# Learned estimates of DFT results for known or invented materials (not first-principles results)

1. BaAgRhF₆ in P312, trigonal: ML-r²SCAN average linear thermal expansion coefficient at 300 K 12.8 ppm/°C
2. junction between In₀.₁₈₇₅Al₀.₈₁₂₅Sb and In₀.₆₂₅Al₀.₃₇₅As₀.₈₁₂₅Sb₀.₁₈₇₅, coherently strained to (001)-oriented GaSb: ML-HSE06 + spin-orbit coupling (remark: this method failed a lab check) VBM of the first layer relative to the second layer 0.30 eV
3. MnGe₂(DyO₃)₂ in R3̄, rhombohedral: ML-HSE06 static dielectric constant 13.7
4. CaLa₁₇Sc₆O₃₆ in P1, triclinic: ML-HSE06 predicted energy gap 0.06 eV
5. Co₃ZrO₄ in Cmmm, orthorhombic: ML-r²SCAN E_f -1.73 eV per atom
6. BaSbO₂Cl in Cmcm, orthorhombic, barium-site magnesium, in the growth limit that most favours this defect: ML-r²SCAN with HSE06 band edges (remark: further charges may be stable) defect formation energy E^f for a mid-gap Fermi level 1.30 eV
7. Sc4IrZnGa2 in R-3m: ML-r²SCAN B0 103 GPa
8. Pd5Se4 in I4/m, (321) surface: ML-r²SCAN surface energy 0.56 J m⁻²